NaAg3Pd4F12 (space group Pmn21) was studied in ML-r2SCAN+U, where its bulk modulus equals 68 GPa.
V_N[0] in CH10BN3 (space group I41/amd) (under nitrogen-rich conditions) was studied in ML-r2SCAN, where its energy of formation equals 3.4 eV.
NbSi (space group P213) was studied in ML-r2SCAN, where its predicted band-gap energy equals 0.0 eV.
The (310) surface of Ge2PoO6 (space group Pbcn) was studied in ML-r2SCAN, where its surface formation energy equals 0.9 J/m².
Within ML-r2SCAN, a dilute Re solute in Ir (space group Fm-3m) is found to have a dissolution energy from the elemental solute of -0.3 eV.
Within ML-r2SCAN, NbWSe4 (space group Pmmn) is found to have a predicted band-gap energy of 0.0 eV.
Within ML-r2SCAN, Al12Ga9Mo4Pd2 (space group P41212) is found to have an orientation-averaged linear expansion coefficient α(300 K) of 11 10⁻⁶/K.
crystalline HfBeN2 on amorphous HfO2 was studied in ML-r2SCAN (remark: a learned potential made the glass), where its unrelaxed interfacial separation energy per unit area equals 2.7 J/m².
Within ML-r2SCAN with HSE06 band edges, N_O in Y2(CO2)3 (space group R-3c) (remark: further charges may be stable) is found to have a (0/+) defect level above the top of the valence band of 1.7 eV.
Within ML-r2SCAN+rVV10 with HSE06 band edges, tetragonal Ba2ZrO4 (001) on a cubic InAs (100) substrate is found to have a VBO (Ba2ZrO4 − InAs) of -2.4 eV.
Within ML-HSE06, CaMoO4 (space group Cmcm) is found to have a predicted band-gap energy of 5.6 eV.
Within ML-r2SCAN+U on a learned potential's paths, interstitial vanadium diffusion in CaV(CO3)2 (space group R-3) (ion charge: 1, path: the easiest) is found to have an activation energy for migration of 1.5 eV.
Within ML-r2SCAN, a dilute Cu solute in Sc (space group P63/mmc) is found to have a dissolution energy from the elemental solute of 0.2 eV.
BaCoAlO4 (space group P4122) was studied in ML-r2SCAN, quasi-harmonic to first order, where its αV/3 at 300 K (r2SCAN) equals 8 10⁻⁶/K.
Within ML-r2SCAN, RbGeIO6 (space group P6322) (at 300 kelvin) is found to have a lattice thermal conductivity κ_pure of isotopically pure material of 7 W/(m K).
Within ML-r2SCAN, V3Sb deposited on GaAs (110) is found to have a specific interface energy γi of 1.0 J/m².
Within ML-r2SCAN+rVV10, Ti3Ru3As2P (space group P312) is found to have a formation energy of -0.9 eV/atom.
Within ML-HSE06+SOC, GaSb/Zn0.625Mg0.375Se0.5625Te0.4375 on GaAs(110) (remark: this method failed a lab check) is found to have a VBO (GaSb − Zn0.625Mg0.375Se0.5625Te0.4375) of 1.6 eV.
a-Te0.8Nb0.11Bi0.09O2.01 was studied in ML-r2SCAN+rVV10 (remark: a learned potential made the glass), where its elastic modulus (E) equals 48 GPa.
Within ML-r2SCAN+rVV10 with HSE06 band edges, Ta_I in ZrI2 (space group P21/m) (remark: further charges may be stable) is found to have a (-/0) defect level above the top of the valence band of 0.5 eV.
Within ML-r2SCAN, the NaCaLa2Rh4O12(001) surface (space group Pm) is found to have a work function of 4.5 eV.
Within ML-r2SCAN, the (101) surface of SrCa3Al2Sb2O12 (space group P-1) (from the bulk band edges) is found to have an IP of 5.6 eV.
Within ML-r2SCAN+rVV10, AlSe2 (space group Pmc21) is found to have a formation energy of -0.8 eV/atom.
Hf3V on amorphous Al2O3 was studied in ML-r2SCAN (remark: a learned potential made the glass; this method failed a lab check), where its effective metal work function equals 3.6 eV.
Within ML-PBEsol, ZrFeZn11 (space group P-42m) is found to have a bulk resistivity at room temperature of 40 micro-ohm cm.
NaLaV2O5F (space group Pmma) was studied in ML-HSE06, where its predicted band-gap energy equals 0.8 eV.
a-Ge0.43P0.34As0.14Te0.09 was studied in ML-r2SCAN with HSE06's shift (remark: a learned potential made the glass; this method failed a lab check), where its predicted Tauc bandgap Eg equals 0.4 eV.
ordered PrTa0.5Nb0.5O4 (space group C2) was studied in ML-r2SCAN, quasi-harmonic to first order, where its αV/3 at 300 K (r2SCAN) equals 12 10⁻⁶/K.
ZnSiO3 (space group C2/c) was studied in ML-r2SCAN+U, where its predicted band-gap energy equals 4.2 eV.
Within ML-r2SCAN, the ordered Zr0.5Ti0.5Al(100) surface (space group P4/mmm) is found to have a surface formation energy of 1.8 J/m².
NaDyS2 (space group R-3m) was studied in ML-LAK (remark: 4f levels left out), where its predicted band-gap energy equals 3.1 eV.